Rough figures, taken from calculations and perturbed at random.

With exchange and correlation described by approximate HSE06, the migration barrier (along [1 -1 0]) for ruthenium diffusing interstitially in rutile SnO2 (P42/mnm, +3 charge state, unpaired electrons: 1) (remark: r2SCAN's barrier changed by -0.32 eV from the smaller supercell to the larger, so it may not be converged in the cell's size; If the spin changes on the way, to 3 unpaired electrons, the barrier in r2SCAN could be as low as 1.95 eV; If the spin changes on the way, to 3 unpaired electrons, the barrier in HSE06 could be as low as 2.03 eV) is 2.33 eV.
As for indium diffusing interstitially in bixbyite Sc2O3 (Ia-3, +3 charge state), the migration barrier (in all three dimensions) with approximate HSE06 comes out at 1.9 eV.
Approximate r2SCAN | He migration by the interstitial mechanism in Mo (Im-3m, bcc) | migration barrier (in all three dimensions) | 0.05 eV
In approximate HSE06, the migration barrier (in all three dimensions) associated with hydrogen diffusing interstitially in α-quartz GeO2 (P3121, +1 charge state) is about 0.08 eV.
For Hf migration by the interstitial mechanism in C (Fd-3m, diamond-cubic, charge 0), approximate r2SCAN gives the migration barrier (in all three dimensions) as about 3.60 eV.
Next is diffusion of aluminum-site rhenium via aluminum vacancies in fcc Al (Fm-3m) (remark: The lowest form has the vacancy as far from the guest as the definition allows, so they may repel, and be kept together only by the definition), where approximate r2SCAN puts the migration barrier (in all three dimensions) at about 2.56 eV.
At the approximate HSE06 level, the migration barrier (in all three dimensions) for zinc diffusing interstitially in ordered zinc-blende Si0.5Ge0.5 (F-43m, +2 charge state) is 0.24 eV.
Within approximate r2SCAN, the migration barrier (in all three dimensions) for iron diffusing interstitially in ordered zinc-blende Si0.5Ge0.5 (F-43m, +1 charge state, unpaired electrons: 3) (remark: The search reached its limit of time before it had tried every likely hop, so a lower path is likelier than usual) comes to about 0.66 eV.
In this work, the migration barrier (within the (0 0 1) plane) for indium diffusing interstitially in bulk 2H-WS2 (P63/mmc, +1 charge state) (remark: r2SCAN's barrier changed by -0.28 eV from the smaller supercell to the larger, so it may not be converged in the cell's size) at the approximate r2SCAN level is about 1.30 eV.
For calcium diffusing interstitially in wurtzite BeO (P63mc, +2 charge state) (remark: r2SCAN's barrier changed by +0.30 eV from the smaller supercell to the larger, so it may not be converged in the cell's size), the migration barrier (within the (0 0 1) plane) at the approximate r2SCAN level of theory is 1.9 eV.
Checked the approximate HSE06 migration barrier (along [0 0 1]) for beryllium diffusing interstitially in β-Si3N4 (P63/m, +2 charge state) and got about 0.6 eV.
What does approximate r2SCAN give for the migration barrier (in all three dimensions) of diffusion of carbon-site indium via carbon vacancies in diamond-cubic C (Fd-3m, +1 charge state) (remark: At the highest saddle the closed shell isn't the lowest electronic state)? about 11.1 eV.
If you need the migration barrier (in all three dimensions) for Ti migration by the vacancy mechanism in TaC (Fm-3m, rock-salt, on Ta's site, paired with a vacancy of Ta) (remark: The lowest form has the vacancy as far from the guest as the definition allows, so they may repel, and be kept together only by the definition), approximate r2SCAN gives about 5.5 eV.
The migration barrier (in all three dimensions) that approximate HSE06 assigns to diffusion of nitrogen-site phosphorus via nitrogen vacancies in zinc-blende BN (F-43m, +1 charge state) is about 7.1 eV.
For reference, the approximate HSE06 migration barrier (in all three dimensions) for Cu migration by the interstitial mechanism in Y2O3 (Ia-3, bixbyite, charge +1) (remark: The test that the top is a first-order saddle didn't settle) is 1.05 eV.
According to approximate HSE06, the migration barrier (along [0 0 1]) for boron diffusing interstitially in ordered ferroelectric Hf0.5Zr0.5O2 (Pc, -1 charge state) equals 1.50 eV.
